Machine-learning estimates, not calculations

Formula  Symmetry  System  Theory  Remark  Result
4H-silicon carbide  -  substitutional Cl impurity at the Si site neighboring a substitutional vanadium impurity at the C site  estimated HSE06  shallow levels aren't counted  (0/−1) level's depth below the conduction band minimum 0.67 eV
wurtzite GaN  P63mc  Zn on Ga's site next to interstitial Ni  ML-predicted HSE06  -  binding energy Eb (energy released on pairing) for Zn_Ga′ + Ni_i^•• → (Zn_Ga-Ni_i)^• 1.51 eV
cubic yttrium oxide  Ia-3  (Li_Y + O_i) complex  estimated HSE06  -  binding energy Eb (energy released on pairing) for Li_Y′′ + O_i^× → (Li_Y-O_i)′′ 0.61 eV
hexagonal lanthanum oxide  -  (Ga_La + Zr_La) complex  ML-predicted HSE06  -  binding energy Eb (energy released on pairing) for Ga_La′′ + Zr_La′ → (Ga_La-Zr_La)′′′ 0.27 eV
wurtzite ZnO  P63mc  Ge on Zn's site next to interstitial F  estimated HSE06  -  binding energy Eb (energy released on pairing) for Fermi level at the conduction band minimum 0.88 eV
HfO2 (hafnium oxide)  Pca21  (Ti_Hf + Co_i) complex  ML-HSE06  -  binding energy Eb (energy released on pairing) for Fermi level at the host's own trapped hole's level 0.26 eV
rhombohedral perovskite lanthanum aluminate  -  (Vac_La + Ni_i) complex  ML-HSE06  -  binding energy Eb (energy released on pairing) for Vac_La′′′ + Ni_i^••• → (Vac_La-Ni_i)^× 3.88 eV
2H-WS2  P63/mmc  Cl on S's site next to P on S's site  ML-estimated HSE06  -  binding energy Eb (energy released on pairing) for Cl_S^• + P_S′ → (Cl_S-P_S)^× 0.56 eV
cuprite (cuprous oxide)  -  (Cl_O + Si_O) complex  ML-predicted HSE06  -  binding energy Eb (energy released on pairing) for Cl_O^• + Si_O^× → (Cl_O-Si_O)^• 0.16 eV
anatase titanium dioxide  I41/amd  migration of the Sb interstitial, 1- charge state  ML-r²SCAN  -  migration barrier 1.12 eV
AlN  P63mc  Hf migration by the interstitial mechanism, wurtzite, charge +2  surrogate r²SCAN  -  migration barrier 1.99 eV
rock-salt zirconium nitride  Fm-3m  vacancy-mediated Cu diffusion on the N sublattice  ML-predicted r²SCAN  -  migration barrier 3.68 eV
theta-alumina  C2/m  (Na_Al + Li_i) complex  ML-estimated HSE06  -  binding energy Eb (energy released on pairing) for Fermi level in the middle of the gap 1.53 eV
diamond cubic silicon  -  (Al_Si + Ga_Si) complex  ML-predicted HSE06  -  binding energy Eb (energy released on pairing) for Al_Si′ + Ga_Si′ → (Al_Si-Ga_Si)′′ -0.67 eV
alpha-quartz silica  P3221  (B_Si + Sc_Si) complex  ML-predicted HSE06  shallow levels aren't counted  (+1/0) level's depth below the conduction band minimum 7.4 eV
diamond-cubic carbon  Fd-3m  migration of the Bi interstitial, 3+ charge state  surrogate HSE06  -  migration barrier 5.71 eV